These calculated values have been blurred a little, so none is exact.

Question: For diffusion of interstitial Br in hexagonal boron nitride (P6₃/mmc, 1+ charge state), what is the migration barrier (within the (0 0 1) plane) in approximate HSE? Answer: about 0.36 eV.
Note that the approximate r²SCAN shift of the band offsets (Si0.5Ge0.5 less Si) for the Si₀.₅Ge₀.₅/Si(110) interface containing O interstitials (0.6 x 10^14 cm^-2) (remark: the alloy is an ordered stand-in) is 0.01 eV.
[approximate r²SCAN] The segregation energy (from the interior of GaSb) for the InAs/GaSb(001) heterostructure with an interfacial Ga atom replaced by Si (1.33 x 10^14 cm^-2) is 0.0 eV.
What does approximate HSE give for the binding energy (positive if they attract) (Cl_S(+1) + Nb_Mo(-1) → Cl_S–Nb_Mo(0)) of the Nb_Mo-Cl_S associate in 2H-molybdenum disulfide? 0.68 eV.
As for S on O's site next to interstitial H in monoclinic HfO2 (P21/c) (remark: a level of S_O–H_i may be missing), the binding energy (positive if they attract) (between neutral defects) with approximate HSE comes out at 0.00 eV.
For magnesium occupying Ge or Si lattice sites at the interface of germanium on (111)-oriented silicon (1.95 x 10^14 cm^-2), approximate HSE gives the segregation energy (from the interior of Ge) as about 0.13 eV.
Applied to the Cᵢ-Ge_Si associate in diamond cubic silicon (Fd3̄m), approximate HSE gives the binding energy (positive if they attract) (Fermi level at the valence band's top) as 0.3 eV.
